Zn2Ge3O8 [C2/c], (221) face by ML-DFT-r2SCAN -> E_vac − E_VBM 7.4 eV
Ga21Al7Rb3P29 [P-43m] by ML-DFT-r2SCAN -> me* 0.4 m_e